A fitted model's guesses for known or invented materials.

Pt2Te3 on InGaAs2(001) by ML-DFT-r2SCAN -> interfacial energy 0.62 J m-2